amorphous Ta39Sc32As29 oxynitride with 25% N / an ML model of a learned potential / density 5.72 g/cc
amorphous silicon magnesium oxynitride (Mg/(Si+Mg) = 0.15, N/(N+O) = 0.37) / an ML model of a learned potential / density 2.65 g/cc
amorphous Se0.83Ga0.1Si0.07 / an ML model of a learned potential / density 4.02 g/cc
amorphous Si0.89Sr0.11O1.89 / an ML model of a learned potential / density 2.45 g/cc
amorphous Sb15As7Se78 / an ML model of a learned potential / density 4.62 g/cc
amorphous Ge-S (40 at.% S, balance Ge) / an ML model of a learned potential / density 3.85 g/cc
amorphous As26Se65Te9 / an ML model of a learned potential / density 4.39 g/cc
amorphous Si0.82Ta0.18O2.09 / an ML model of a learned potential / density 3.07 g/cc
amorphous Se0.44As0.39Sb0.17 / an ML model of a learned potential / density 4.68 g/cc
amorphous Mg0.61Al0.24Ti0.08Si0.07O1.27 / an ML model of a learned potential / density 2.99 g/cc
amorphous silicon yttrium aluminum oxynitride (Y/(Si+Y+Al) = 0.28, Al/(Si+Y+Al) = 0.22, N/(N+O) = 0.2) / an ML model of a learned potential / density 3.46 g/cc
amorphous Si58Y42 oxynitride with 34% N / an ML model of a learned potential / density 3.89 g/cc
amorphous Si0.35Sr0.34Al0.31O1.5 / an ML model of a learned potential / density 3.28 g/cc
amorphous Ta0.58Si0.3Sc0.12O2.23 / an ML model of a learned potential / density 5.22 g/cc
amorphous Si0.85La0.09Al0.03Y0.03O1.93 / an ML model of a learned potential / density 2.63 g/cc
amorphous silicon yttrium scandium oxynitride (Y/(Si+Y+Sc) = 0.26, Sc/(Si+Y+Sc) = 0.22, N/(N+O) = 0.21) / an ML model of a learned potential / density 3.60 g/cc